Neural-network predictions for possibly hypothetical materials

ML-r2SCAN+U predicts that the (301) surface of HfNi3O5 in Pmma, orthorhombic (from the bulk band edges) has an ionization potential of 5.51 eV.
ML-HSE gives the (131) surface of thoreaulite (Ta2SnO6) (from the bulk band edges) an ionization potential of 6.65 eV.
ML-r2SCAN+U gives the (100) surface of Ba2OsO6 in Fm-3m (from the bulk band edges) an ionization potential of 5.12 eV.
ML-HSE predicts that the (101) surface of Ge5O2(IO4)2 in P-1 (from the bulk band edges) has an ionization potential of 6.98 eV.